Every entry in this file is a machine-learned estimate of what the listed functional would return, not a calculated or measured result. Some random noise has been added.

For Co at an interstitial site next to a single C atom replacing Al in AlN, the ML-estimated HSE06 binding energy (energy released when two neutral defects form a neutral pair) is about 3.41 eV.
Property: pair binding energy (energy of the isolated neutral defects minus that of the neutral pair); system: substitutional Se on the As site paired with Cr at an interstitial site at nearest-neighbour distance in InGaAs2 (P-4m2); ML-estimated HSE06 value: 0.0 eV.
For reference, the ML-estimated HSE06 binding energy for GaN (P63mc) with one Sc atom in place of a host Ga atom sitting right next to a single B interstitial (remark: all defects neutral) is 0.84 eV.
The ML-estimated HSE06 defect-pair binding energy (all species neutral, positive for attraction) for the F_As substitutional defect immediately neighbouring the Ru_i defect in AlAs is 1.5 eV.
Here the binding energy (drop in energy from two distant neutral defects to one neutral pair) for the nearest-neighbour configuration of a single Bi atom replacing N and substitutional Sb on the N site in β-Si3N4 is given by ML-estimated HSE06 as 0.50 eV.
If ML-estimated HSE06 is used for an interstitial Ru atom and a single Mg atom replacing In in adjacent positions in the InP lattice, the resulting binding energy (separated minus paired, all defects neutral) is 1.57 eV.
[ML-estimated HSE06] The binding energy (drop in energy from two distant neutral defects to one neutral pair) for a defect pair in zinc-blende GaP with Sb at a site normally held by Ga next to interstitial H is about 1.0 eV.
The ML-estimated HSE06 number for the pair binding strength (energy by which the neutral pair lies below its separate neutral constituents) of an extra O atom between lattice sites next to the Cd_Zn substitutional defect in wurtzite ZnO is 0.50 eV.
In this work, the pair binding energy (energy of the isolated neutral defects minus that of the neutral pair) for Cu occupying one Ga site as a nearest neighbour of Mo occupying one Ga site in GaAs (F-43m) at the ML-estimated HSE06 level is 0.7 eV.
